YCu6Zn5 [P-3m1] by ML-r²SCAN -> intraband plasma energy at the r2SCAN level 5.7 eV
Sc4VSi3 [I4/mcm, No. 140] by ML-r²SCAN -> plasma frequency ωp 1.6 eV
YMgPdZn [F-43m] by ML-r²SCAN -> plasma frequency ωp 5.9 eV
Sc12Ga5Cu24PdRh3 [Fddd, No. 70] by ML-r²SCAN -> plasma frequency ωp 2.6 eV
CaNiAl [P4/nmm] by ML-r²SCAN -> plasma frequency ωp 4.7 eV
HfTiMn2 [P4/mmm] by ML-r²SCAN -> plasma frequency ωp 5.2 eV
CaTaAs [Pnma, No. 62] by ML-r²SCAN -> plasma frequency ωp 2.3 eV
Y6IrP2 [P-62m, No. 189] by ML-r²SCAN+rVV10 -> plasma frequency ωp 1.9 eV
Ca3Sc2ZnSn3IrRh2 [Cmc21, No. 36] by ML-r²SCAN -> plasma frequency ωp 3.0 eV
Ti2HfNi3 [P-3] by ML-r²SCAN -> plasma frequency ωp 2.3 eV
Sr2Pd4Ga3Sn [P-4m2] by ML-r²SCAN -> plasma frequency ωp 4.6 eV
Pd2Co5P [Pbam] by ML-r²SCAN -> plasma frequency ωp 3.3 eV